Surrogate-model predictions

We ran ML-r²SCAN+rVV10 on Ni$_{5}$Ge$_{3}$(100) on Ti$_{2}$N(110) and found that its interfacial work of separation is 4.96 J/m2.
We ran ML-r²SCAN+rVV10 on MoSi$_{2}$(101) on hexagonal Si$_{3}$N$_{4}$(10$\bar{1}$0) (remark: this method failed a lab check: work of separation) and found that its interfacial work of separation is 2.47 J/m2.
When I4/mcm TiSb2(101) on P-3m1 BaMg2Bi2(0001) is calculated with ML-r²SCAN+rVV10 (remark: this method failed a lab check: work of separation), the interfacial work of separation is 0.89 J/m2.
We ran ML-r²SCAN+rVV10 on Pm-3m PdCu3(110) on Fm-3m Cu(100) and found that its interfacial work of separation is 3.53 J/m2.
When YCo$_{5}$(0001) on NbGe$_{2}$(0001) is calculated with ML-r²SCAN+rVV10, the interfacial work of separation is 4.26 J/m2.
When R-3 Ba2BiSbO6(11-20) on P3121 Te(10-10) is calculated with ML-r²SCAN+rVV10, the interfacial work of separation is 0.35 J/m2.
When Ta$_{2}$C(0001) on PdGe(011) is calculated with ML-r²SCAN+rVV10, the interfacial work of separation is 3.52 J/m2.
When Te(10$\bar{1}$0) on MoSe$_{2}$(0001) is calculated with ML-r²SCAN+rVV10, the interfacial work of separation is 0.29 J/m2.
We ran ML-r²SCAN+rVV10 on SrY$_{2}$O$_{4}$(001) on CaF$_{2}$(111) and found that its interfacial work of separation is 0.99 J/m2.
When P63/mmc Ti2AlC(0001) on Fm-3m PtSn2(110) is calculated with ML-r²SCAN+rVV10, the interfacial work of separation is 3.47 J/m2.
When Pnma CaSnO3(001) on Cmce BaB2Se6(001) is calculated with ML-r²SCAN+rVV10, the interfacial work of separation is 0.46 J/m2.
We ran ML-r²SCAN+rVV10 on Cs$_{2}$TeCl$_{6}$(100) on monoclinic HfZrO$_{4}$(001) [ferroelectric hafnia (100)] and found that its interfacial work of separation is 0.25 J/m2.
When CuAu$_{3}$(111) on HfTe$_{3}$(001) is calculated with ML-r²SCAN+rVV10, the interfacial work of separation is 0.99 J/m2.
We ran ML-r²SCAN+rVV10 on P63/mmc Pt2B(0001) on Cmcm ZrSi2(001) and found that its interfacial work of separation is 3.74 J/m2.
We ran ML-r²SCAN+rVV10 on GdSb(100) on TaB$_{2}$(10$\bar{1}$2) and found that its interfacial work of separation is 2.49 J/m2.
When Ti$_{6}$Ge$_{5}$(110) on Mo(110) is calculated with ML-r²SCAN+rVV10, the interfacial work of separation is 4.34 J/m2.